A fitted model's guesses for real and hypothetical materials (not simulated directly)

We ran ML-r²SCAN on the (100) surface of LiReO4 in P42/nmc and found that its VBM depth below vacuum is 8.46 eV.
When the (112) face of NaGeNbO$_5$ in Cc, monoclinic is calculated with ML-r²SCAN+rVV10, the VBM depth below vacuum is 6.81 eV.
We ran ML-r²SCAN+rVV10 on the (100) face of HfCa$_4$N$_4$ in P-1, triclinic and found that its VBM depth below vacuum is 2.48 eV.
We ran ML-r²SCAN on the (010) face of Hg$_2$TlKS$_4$ in I222, orthorhombic and found that its VBM depth below vacuum is 6.36 eV.
When the (101) face of SAlCl$_4$ in P-42c, tetragonal is calculated with ML-r²SCAN+rVV10, the VBM depth below vacuum is 7.32 eV.
When the (11-20) face of MoGa$_7$N$_9$ in P6$_3$mc, hexagonal is calculated with ML-r²SCAN+rVV10, the VBM depth below vacuum is 5.67 eV.
When the (100) face of PtBa$_2$H$_4$ in Pnma, orthorhombic is calculated with ML-r²SCAN+rVV10, the VBM depth below vacuum is 3.11 eV.
We ran ML-r²SCAN+rVV10 on the (0001) face of InSb$_3$F$_{18}$ in P-3c1, trigonal and found that its VBM depth below vacuum is 10.27 eV.